Values estimated by a neural network for materials that may not exist (not simulated directly):

We ran ML-r2SCAN+rVV10 on CuZn(110) deposited on yttrium hexaboride (111) and found that its equilibrium interfacial distance d$_0$ is 1.76 Å.